{"formula": "LiMg2Nb3B12", "sg": "P6/mmm", "xc": "ML-r2SCAN", "luminous transmittance T_lum for a 10 nm thin film [%]": 29.5}
{"formula": "SrIn5Ga2", "sg": "Immm", "xc": "ML-r2SCAN", "luminous transmittance T_lum for a 10 nm thin film [%]": 13.3}
{"formula": "FVIr2", "sg": "P4/mmm", "xc": "ML-r2SCAN", "luminous transmittance T_lum for a 10 nm thin film [%]": 15.0}
{"formula": "Ti4NbAl3", "sg": "P4/mmm", "xc": "ML-r2SCAN", "luminous transmittance T_lum for a 10 nm thin film [%]": 18.4}
{"formula": "NaPd3B", "sg": "Pm-3m", "xc": "ML-r2SCAN", "luminous transmittance T_lum for a 10 nm thin film [%]": 22.3}
{"formula": "Mg8PdIn2", "sg": "I4/mmm", "xc": "ML-r2SCAN", "luminous transmittance T_lum for a 10 nm thin film [%]": 16.7}
{"formula": "K2EuYTe2S2", "sg": "Pm", "xc": "ML-r2SCAN+rVV10", "luminous transmittance T_lum for a 10 nm thin film [%]": 87.0}
{"formula": "ScNi5Ga7", "sg": "Imm2", "xc": "ML-r2SCAN", "luminous transmittance T_lum for a 10 nm thin film [%]": 26.9}
{"formula": "LaZrSi2Ni2P2Rh2", "sg": "P63mc", "xc": "ML-r2SCAN", "luminous transmittance T_lum for a 10 nm thin film [%]": 26.0}
{"formula": "YRh4Al3", "sg": "P4/mmm", "xc": "ML-r2SCAN", "luminous transmittance T_lum for a 10 nm thin film [%]": 25.9}
{"formula": "LaCu4Zn", "sg": "F-43m", "xc": "ML-r2SCAN", "luminous transmittance T_lum for a 10 nm thin film [%]": 20.8}
{"formula": "TiRh2Pt9", "sg": "P4/mmm", "xc": "ML-r2SCAN", "luminous transmittance T_lum for a 10 nm thin film [%]": 12.8}
{"formula": "TaNb2B4", "sg": "Immm", "xc": "ML-r2SCAN", "luminous transmittance T_lum for a 10 nm thin film [%]": 24.9}
{"formula": "CaSe2Ti", "sg": "Immm", "xc": "ML-r2SCAN", "luminous transmittance T_lum for a 10 nm thin film [%]": 74.2}
{"formula": "IrPd5Al6", "sg": "Immm", "xc": "ML-r2SCAN", "luminous transmittance T_lum for a 10 nm thin film [%]": 62.7}
{"formula": "YbCu4As2", "sg": "P42/mnm", "xc": "ML-r2SCAN", "luminous transmittance T_lum for a 10 nm thin film [%]": 27.0}
{"formula": "ZnBi2", "sg": "P21/m", "xc": "ML-r2SCAN+rVV10", "luminous transmittance T_lum for a 10 nm thin film [%]": 17.7}
{"formula": "EuCo4Si", "sg": "P6/mmm", "xc": "ML-r2SCAN", "luminous transmittance T_lum for a 10 nm thin film [%]": 23.7}
{"formula": "Zn2Mg8Al", "sg": "C2/m", "xc": "ML-r2SCAN", "luminous transmittance T_lum for a 10 nm thin film [%]": 16.6}
{"formula": "La4SnAsS2", "sg": "P2/m", "xc": "ML-r2SCAN+rVV10", "luminous transmittance T_lum for a 10 nm thin film [%]": 50.0}
{"formula": "Fe2ZrC", "sg": "R-3m", "xc": "ML-r2SCAN", "luminous transmittance T_lum for a 10 nm thin film [%]": 23.9}
{"formula": "Y14Sc3Si3Ni4C13", "sg": "P-6m2", "xc": "ML-r2SCAN", "luminous transmittance T_lum for a 10 nm thin film [%]": 33.8}
{"formula": "MgSn2Te", "sg": "P21/m", "xc": "ML-r2SCAN+rVV10", "luminous transmittance T_lum for a 10 nm thin film [%]": 20.5}
{"formula": "Mg2Pd2Si", "sg": "C2/c", "xc": "ML-r2SCAN", "luminous transmittance T_lum for a 10 nm thin film [%]": 28.3}
{"formula": "Y3Mg2Ni7", "sg": "R-3m", "xc": "ML-r2SCAN", "luminous transmittance T_lum for a 10 nm thin film [%]": 27.5}
{"formula": "DyPdAs", "sg": "Pnma", "xc": "ML-r2SCAN", "luminous transmittance T_lum for a 10 nm thin film [%]": 23.6}
{"formula": "La2RuNiAl4", "sg": "Amm2", "xc": "ML-r2SCAN", "luminous transmittance T_lum for a 10 nm thin film [%]": 24.6}
{"formula": "Zr8InGa7Au2", "sg": "P4/mmm", "xc": "ML-r2SCAN", "luminous transmittance T_lum for a 10 nm thin film [%]": 23.9}
{"formula": "Sc3Fe4Pd48Pt9", "sg": "Pmmm", "xc": "ML-r2SCAN", "luminous transmittance T_lum for a 10 nm thin film [%]": 19.8}
{"formula": "Ca5As2", "sg": "Cccm", "xc": "ML-r2SCAN", "luminous transmittance T_lum for a 10 nm thin film [%]": 53.1}
{"formula": "HfTeSi", "sg": "Pnma", "xc": "ML-r2SCAN", "luminous transmittance T_lum for a 10 nm thin film [%]": 30.2}
{"formula": "MnPt2Au", "sg": "P6/mmm", "xc": "ML-r2SCAN", "luminous transmittance T_lum for a 10 nm thin film [%]": 19.4}